# Values estimated by a neural network for known or invented materials

ML-HSE06 + SOC gives the interface of InAlAs (In content 12.5%) with GaSb grown on GaAs(001) (remark: this method failed a lab check) a hole barrier from the first layer into the second of -1.58 eV.